Estimated by a model fitted to DFT

Within ML-estimated r2SCAN+rVV10, Fm-3m ThP(100) on P41212 Ti5Si4(001) is found to have a separation work of 2.01 J m⁻².
La(111) on LiCl(110) (rock salt structure) was studied in ML-estimated r2SCAN+rVV10 (remark: this method failed a lab check: a work of adhesion's change between two substrates), where its ideal work of separation (W_sep) equals 0.63 J m⁻².
a film of SrTiN2(001) on HgI2(001) was studied in ML-estimated r2SCAN+rVV10, where its separation work equals 0.48 J m⁻².
a film of Hf3Si2(100) on AlF3(10-14) was studied in ML-estimated r2SCAN+rVV10 (remark: this method failed a lab check: work of separation), where its separation work equals 1.23 J m⁻².
Within ML-estimated r2SCAN+rVV10, a film of LaB6(111) on InF3(01-12) (remark: this method failed a lab check: work of separation) is found to have a separation work of 0.79 J m⁻².
a film of PdSe2(001) on FeP2(101) was studied in ML-estimated r2SCAN+rVV10, where its separation work equals 1.24 J m⁻².
Within ML-estimated r2SCAN+rVV10, a film of BaSrTi2O6(110) [perovskite (100)] on Cu2ZnSnS4(001) is found to have a separation work of 1.15 J m⁻².
Within ML-estimated r2SCAN+rVV10, a film of CoSi(100) on Pd3S(110) is found to have a separation work of 3.32 J m⁻².
a film of Nb3Sn(100) on Nb3Si2(100) was studied in ML-estimated r2SCAN+rVV10, where its separation work equals 3.96 J m⁻².
Within ML-estimated r2SCAN+rVV10, a film of LuRh2(110) on TiRu(111) is found to have a separation work of 4.6 J m⁻².
Within ML-estimated r2SCAN+rVV10, Pmmn Cu3Al(100) on I4/mmm In(101) is found to have a separation work of 1.64 J m⁻².
Within ML-estimated r2SCAN+rVV10, a film of IrO2(100) on Ir3Ge7(110) is found to have a separation work of 2.36 J m⁻².
a film of Nb3Sn(110) on Ti3InN(111) was studied in ML-estimated r2SCAN+rVV10, where its separation work equals 3.74 J m⁻².
Within ML-estimated r2SCAN+rVV10, a film of cubic CdS(100) on SrHBr(001) is found to have a separation work of 0.53 J m⁻².
a film of Rb2PtCl6(100) on BeSiN2(010) was studied in ML-estimated r2SCAN+rVV10, where its separation work equals 0.41 J m⁻².
Within ML-estimated r2SCAN+rVV10, a film of PdCu3(110) on LaNi2(110) is found to have a separation work of 3.75 J m⁻².